Machine-learning estimates, not calculations

Crystal, Symmetry, Case, Method, Remark, Result
α-quartz silica, "P3_221, No. 154", Na_Si–B_Si pair, ML-DFT-HSE06, -, "complex binding energy ((B_Si-Na_Si) (q = +1) formed from B_Si (q = 0) + Na_Si (q = +1), isolated defects minus complex) 2.32 eV"
sinoite (disilicon dinitride oxide), -, Zn_Si–Na_Si pair, ML-DFT-HSE06, -, "complex binding energy ((Na_Si-Zn_Si) (q = +1) formed from Na_Si (q = +1) + Zn_Si (q = 0), isolated defects minus complex) 1.47 eV"
C-type yttrium oxide, -, Na_i–Si_Y pair, estimated DFT-HSE06, -, "complex binding energy (neutral defects, isolated defects minus complex) 1.97 eV"
ruthenium, -, vacancy-assisted diffusion of substitutional Na on Ru sites, surrogate DFT-r2SCAN, -, migration barrier 2.38 eV
gallium phosphide, -, Te_P–Sn_Ga pair, ML-predicted DFT-HSE06, shallow levels aren't counted, (2+/0) level relative to the valence band maximum 2.06 eV
antiferrodistortive strontium titanate, -, Mn_i–Sc_Ti pair, surrogate DFT-HSE06, shallow levels aren't counted, (2+/1+) level relative to the valence band maximum 1.58 eV
wurtzite ZnO, P63mc, Cu on Zn's site next to Sc on Zn's site, surrogate DFT-HSE06, -, "complex binding energy ((Cu_Zn-Sc_Zn) (q = 0) formed from Cu_Zn (q = 0) + Sc_Zn (q = +1) + e⁻, isolated defects minus complex) 0.4 eV"
wurtzite AlN, P63mc, Nb on Al's site next to Zr on Al's site, ML-predicted DFT-HSE06, shallow levels aren't counted, (1-/2-) level relative to the valence band maximum 5.45 eV
4H-SiC, P63mc, B on Si's site next to interstitial Be, surrogate DFT-HSE06, -, "complex binding energy ((B_Si-Be_i) (q = +1) formed from B_Si (q = -1) + Be_i (q = +2), isolated defects minus complex) 2.59 eV"
molybdenite (molybdenum disulfide), "P6_3/mmc, No. 194", Sn_Mo–Nb_Mo pair, estimated DFT-HSE06, shallow levels aren't counted, (2-/3-) level relative to the valence band maximum 1.11 eV
cubic diamond (carbon), -, Co_i–O_C pair, ML-estimated DFT-HSE06, shallow levels aren't counted, (1+/0) level relative to the valence band maximum 2.12 eV
α-alumina, "R-3c, No. 167", Zr_Al–Sn_Al pair, ML-predicted DFT-HSE06, -, "complex binding energy ((Sn_Al-Zr_Al) (q = -1) formed from Sn_Al (q = -1) + Zr_Al (q = 0), isolated defects minus complex) 1.14 eV"
zircon-type hafnium silicate, -, Na_Hf–B_Si pair, ML-estimated DFT-HSE06, shallow levels aren't counted, (0/1-) level relative to the valence band maximum 0.91 eV
silicon, -, Li_i–Li_i pair, ML-DFT-HSE06, -, "complex binding energy ((Li_i-Li_i) (q = +2) formed from Li_i (q = +1) + Li_i (q = +1), isolated defects minus complex) -0.39 eV"
alpha-quartz GeO2, P3121, Mo on Ge's site next to P on O's site, ML-DFT-HSE06, -, "complex binding energy ((Mo_Ge-P_O) (q = +1) formed from Mo_Ge (q = +1) + P_O (q = 0), isolated defects minus complex) 2.22 eV"
IGZO, "P2/m, No. 10", "V_Zn–Ta_Ga pair, compositionally ordered alloy", surrogate DFT-HSE06, -, "complex binding energy (n-type limit, E_F = E_c, isolated defects minus complex) 1.75 eV"